Estimates, from a fitted model

Each compound, then its ML-estimated average atomic volume [Å³ per atom]
Pd8Sn5 is 17.3
Hf2O7Sm2 is 13.5
Hf4Sr10I3NZr is 36
La0.99Se0.01AsO4 is 13.5
Sc57Ru12.74Nb0.26 is 22
Cl4Cu3HSe12 is 24
HgLiO4V is 12.7
Sr6Mn23 (space group Fm-3m) is 19.5
GaK2O8PW is 15.1
FMgO6Se2Sm is 14.0
I2O2SSr4 (space group No. 33) is 27
AlCl6Y is 27
CrO7SbTm2 is 11.7
Na2SnTl is 28
Mn4H2Si4Bi2GeO18 is 11.9
GeZr (space group No. 12) is 18.6
AlBi2S2I4Br is 33
NaSm1.8La0.2IrO6 is 12.8
Co5P12Pd19 is 13.5
Li3Ca6Gd4Ga8Ge24 is 21
AsHg3SbSe3 is 27
Mn5PSn3 is 16.1
Sr3B2N4 is 16.4
Cu3NaS4Ti is 19.5
FeMgSe is 17.8
BaO4Tm2 is 15.2
RbH2C2N5O2 is 12.6
P3PbS6Tl is 24
Rb1.44Cs0.56TeBr6 is 36
BiLaSi (space group No. 194) is 28
FH4NO4PTl is 11.8
CsNbS2O7 is 16.7